Surrogate-model predictions

Crystal & Method & Remark & Work of separation (WoS) [J/m^2] \\
\hline
BiTi$_{8}$O$_{7}$ (010) deposited on LiRhO$_{2}$ (0001) & surrogate r²SCAN+rVV10 & this method failed a lab check: work of separation & 0.77 \\
Pd$_{20}$Te$_{7}$ (01-12) deposited on HfTe$_{3}$ (001) & surrogate r²SCAN+rVV10 & - & 0.97 \\